Properties predicted by machine learning for materials that may not exist:

ML-r2SCAN+rVV10 predicts that monoclinic AgCuMgSiS4 in Pc, #7 has an estimated bandgap energy of 2.21 eV. ML-r2SCAN meta-GGA predicts that a (100)-oriented surface of orthorhombic BiReO4 in Pnna, #52 has a WF of 4.43 eV. ML-r2SCAN+rVV10 predicts that C34H20F4S2 in P-1 has a hole eff. mass of 6.7 m_e. ML-HSE06+SOC gives the interface of In0.1875Ga0.8125As0.25Sb0.75 with AlAsSb (Sb content 87.5%) on a (110) GaSb substrate (remark: this method failed a lab check) a VBM of In0.1875Ga0.8125As0.25Sb0.75 relative to AlAs0.125Sb0.875 of 0.41 eV. ML-r2SCAN meta-GGA gives a PdCu3/ZnSe(110) stack a γ_int of 1.05 J m-2. ML-r2SCAN+rVV10 gives trigonal Ba2Y16Sb3As3Se8 in P3m1, #156 a plasma energy ħω_p of 2.44 eV. ML-r2SCAN meta-GGA gives a (010)-oriented surface of monoclinic Y2Ag3Rh in Cm, #8 a WF of 3.70 eV. ML-r2SCAN meta-GGA gives monoclinic Ga2Si2O7 in C2/c, #15 a static relative permittivity of 7.4. ML-r2SCAN with HSE06 band edges gives a ScPd3/InAlAs2(001) stack (remark: this method failed a lab check) an n-SBH of 0.50 eV. ML-r2SCAN with HSE06's shift gives glassy Ge54S46 (at.%) (remark: a learned potential made the glass; this method failed a lab check) an estimated E_Tauc of 0.73 eV. ML-r2SCAN meta-GGA predicts that orthorhombic La7Y16ScAgPd7 in Pnma, #62 has a K_0 of 48.4 GPa. ML-r2SCAN+rVV10 gives a (001)-oriented surface of orthorhombic CaAg7Al5 in Imm2, #44 a WF of 4.20 eV.